Neural-network predictions for possibly hypothetical materials (not calculations):

[ML-r²SCAN] Hf2ReIr in Fm-3m, #225: predicted energy band gap = 0.00 eV
[ML-r²SCAN+rVV10] Pm-3m HoMg(100) on P212121 Rb2S5(001) (remark: this method failed a lab check): work of interfacial separation = 4.31 J/m^2
[ML-r²SCAN+rVV10] LaOBr(001) (P4/nmm) deposited on CaTe(100) (Fm-3m) (remark: this method failed a lab check): work of interfacial separation = 0.31 J/m^2
[ML-r²SCAN] GdPaZr6O16 in P1, #1: predicted energy band gap = 3.51 eV
[ML-r²SCAN+rVV10] RuAl(110) bonded to rutile-structured MgF2(101) (remark: this method failed a lab check): work of separation (WoS) = 0.57 J/m^2
[ML-r²SCAN with HSE06's shift] amorphous Si57K32P11 oxide (remark: a learned potential made the glass; this method failed a lab check): predicted Tauc gap = 6.41 eV
[ML-r²SCAN+rVV10] Tl6Pb5InBr18 in P2/c, #13: E_f = -0.95 eV per atom
[ML-r²SCAN] crystalline NiW/HfO2 stack, with 2 O/nm² at the interface (remark: a learned potential made the glass; this method failed a lab check): WF_eff = 4.36 eV
[ML-r²SCAN] Ca3LaY2Pd10Pt20 in Pmmm, #47: E_f = -0.64 eV per atom
[ML-r²SCAN+rVV10] amorphous silicon tin hafnium oxide (Sn/(Si+Sn+Hf) = 0.41, Hf/(Si+Sn+Hf) = 0.09) (remark: a learned potential made the glass): ρ = 4.46 g/cc
[ML-r²SCAN on a learned potential's paths] Cd3O2(SO4) in P-1, #2, diffusion of interstitial O, ion charge: 2, path: the easiest: migration barrier = 0.72 eV
[ML-r²SCAN] Mg2Pt2In in Immm, #71: E_f = -0.72 eV per atom